compound, symmetry, system, theory, remark, result
"Fe-B-Sr glass (30 at.% B and 6 at.% Sr, balance Fe)", -, -, ML-DFT (r2SCAN), a learned potential made the glass, formation energy 0.04 eV/atom
Pb3As2Te6 in bilayer form, -, -, ML-r2SCAN+rVV10, this method failed a lab check, work of separation 0.349 J/m²
Pm-3m FeRh(100) on I4mm BaSrTi2O6(110) [perovskite (100)], -, -, ML-r2SCAN+rVV10 with HSE06 band edges, this method failed a lab check, electron barrier 0.40 eV
Ra2ZnGe2OS6, P-421m, temperature: 300 K, ML-DFT (r2SCAN), -, isotopically pure lattice thermal conductivity 1.86 W/(m K)
La3Ga3Al2SnO14, P321, -, "ML-HSE06, on the structure from r2SCANh", -, electronic permittivity in HSE06 3.45
zirconium aluminum zinc silicide (Zr5Al9ZnSi), Pccm, -, "ML-r2SCAN, quasi-harmonic to first order", -, mean linear thermal expansion at 300 K by r2SCAN 9.8 10⁻⁶/K
La3AgGeS7, P63, -, ML-r2SCAN+rVV10, -, mean lattice thermal conductivity with one isotope of each element at 300 K by the Boltzmann equation in r2SCAN 2.37 W/(m K)
lanthanum gallium oxide (La3Ga5O12), Ia-3d, tellurium substitutional on oxygen (Te_{O}), "an ML model of the study of a defect (r2SCAN, against HSE06's band edges)", further charges may be stable, "defect's formation energy in mid-gap, under the growth that favours it 3.48 eV"
Be3Te2Se, P-62m, -, an ML model of an optimally tuned hybrid with spin-orbit coupling, -, estimated band gap 2.89 eV
"amorphous Ge-Te-S (35 at.% Te and 13 at.% S, balance Ge)", -, -, ML-r2SCAN with HSE06's shift, a learned potential made the glass; this method failed a lab check, estimated Tauc gap 0.39 eV
YAg2SnGeTe4, P21, -, ML-DFT (r2SCAN), -, electronic permittivity 16.5
RuAl(110)/Ta2Si(112) (CuAl2 structure) stack, -, -, ML-r2SCAN+rVV10, this method failed a lab check, work of separation 4.34 J/m²
MgHf4Zr5, P4/mmm, (101) surface, ML-DFT (r2SCAN), -, work function 3.65 eV
SrSc6V4SnGe9, P63/mcm, -, ML-DFT (r2SCAN), -, estimated band gap 0.00 eV
crystalline TaVN2 on amorphous Al2O3, -, -, ML-DFT (r2SCAN), a learned potential made the glass, unrelaxed work of separation 1.73 J/m²
film of trigonal NiTe2(0001) on orthorhombic Pt2Ge3(100), -, -, ML-r2SCAN+rVV10, this method failed a lab check, work of separation 1.40 J/m²
crystalline YVN2 on amorphous HfO2, -, -, ML-DFT (r2SCAN), a learned potential made the glass, unrelaxed work of separation 2.34 J/m²
"Bi-Ca glass (26 at.% Ca, balance Bi)", -, -, ML-r2SCAN+rVV10, a learned potential made the glass, Young's modulus 30.7 GPa
intermetallic Nb5In2, R-3m, (10-14) surface, ML-DFT (r2SCAN), -, surface energy 2.00 J/m2
CeZrMo3F16, P1, -, ML-r2SCAN+U, -, hole mass 40 m_e
intermetallic MoFe4Al3, P4/mmm, -, ML-DFT (r2SCAN), -, plasma frequency 2.51 eV
Hf4C2AgGe, P-6m2, -, ML-DFT (r2SCAN), -, plasma frequency 3.80 eV
TeSe5, C2, interstitial Zn, "an ML model of the study of a defect (r2SCAN+rVV10, against HSE06's band edges)", further charges may be stable, "defect's formation energy in mid-gap, under the growth that favours it 1.98 eV"
strontium nitride (Sr3N2), Pmc21, -, ML-DFT (r2SCAN), without LO-TO splitting, highest zone-center phonon 430 cm-1
K4MgIn2As2P2, Pc, temperature: 300 K, ML-r2SCAN+rVV10, -, isotopically pure lattice thermal conductivity 1.21 W/(m K)
intermetallic Mg8Pd2Pt, Immm, (101) surface, ML-DFT (r2SCAN), -, adsorption energy of H by r2SCAN -0.40 eV
mullite-type PrMn2O5, -, -, ML-r2SCAN+U, -, electron effective mass 5.5 m_e
rubidium sodium platinum phosphide (RbNaPtP2), Cmcm, temperature: 300, ML-r2SCAN+rVV10, -, mean lattice thermal conductivity with one isotope of each element at 300 K by the Boltzmann equation in r2SCAN 1.31 W/(m K)
hafnium aluminum cadmium carbide (Hf2Al5CdC2), C2/c, -, ML-DFT (r2SCAN), without LO-TO splitting, highest zone-center phonon 675 cm-1
strontium indium oxide (Sr2In2O5), C2/m, "lithium substitutional on strontium (Li_{Sr}), growth conditions most conducive to defect formation", ML-r2SCAN with HSE06 band edges, further charges may be stable, formation energy with Fermi level in mid gap 0.92 eV
Hf24Si7CO64, P-42m, "C and Hf on each other's sites, charge: 0", ML-DFT (r2SCAN), -, energy to exchange two nearby atoms 5.07 eV
Sr3Fe2SnSe2S4, Pmc21, -, ML-r2SCAN+rVV10, -, electron effective mass 4.6 m_e